| crystal | symmetry | theory | bulk modulus [GPa] |
|---|---|---|---|
| Sr₂LaYTeS₃ | R3m, rhombohedral | ML-DFT (r2SCAN) | 62 |
| (NbO)(TeF₅)(TeF₆) | P1, triclinic | ML-r2SCAN+rVV10 | 20 |
| Zr₂O | Pbcn, orthorhombic | ML-DFT (r2SCAN) | 168 |
| ZnTi(PO4)2 | P21/m | ML-r2SCAN+U | 60 |
| LiHf₅Hg₂N₅ | P2/m, monoclinic | ML-DFT (r2SCAN) | 147 |
| Hf₆GaHgIr | P4mm, tetragonal | ML-DFT (r2SCAN) | 133 |
| ThCu₂As₂ | Pnma, orthorhombic | ML-DFT (r2SCAN) | 114 |
| K3PaTa2O9 | Pnma | ML-DFT (r2SCAN) | 125 |
| Ag3TeSe | R32 | ML-DFT (r2SCAN) | 51 |
| Ru3O7F2 | Amm2 | ML-DFT (r2SCAN) | 162 |
| Sn₂AsNbS₄ | P6̄m2, hexagonal | ML-DFT (r2SCAN) | 33 |
| Sn₃P₈Se₁₁S₃ | P3, trigonal | ML-DFT (r2SCAN) | 12 |